# Properties predicted by machine learning for real and hypothetical materials (not first-principles results)

compound  symmetry  method  energy separation to the next conduction band of the same spin [eV]
ZnIrTiO6  P42nm  ML-r2SCAN  0.03
NpFrBr$_6$  R$\bar{3}$, rhombohedral  ML-r2SCAN  0.03
W$_4$Cr$_4$Ac$_3$SrO$_{24}$  P312, trigonal  ML-r²SCAN+U  0.03
V$_2$Ca$_2$O$_7$  Ima2, orthorhombic  ML-r2SCAN  0.02
SrNiS$_2$O$_8$  C2/m, monoclinic  ML-r²SCAN+U  0.09
CoTl$_2$O$_3$  Cmce, orthorhombic  ML-r²SCAN+U  0.05
FeZn$_2$SrCs$_3$F$_{12}$  Aea2, orthorhombic  ML-r²SCAN+U  0.01
NiTeSe2  P1  ML-r²SCAN+U  0.15